Estimates, from a fitted model

% Cl2O3: ML-estimated formation enthalpy = -0.01 eV atom⁻¹